Surrogate-model predictions for materials that may not exist

ML-DFT (r2SCAN) run on Pd3Zn in Pnma, neutral Pd vacancy, Pd-rich finished: formation energy E_f = 1.08 eV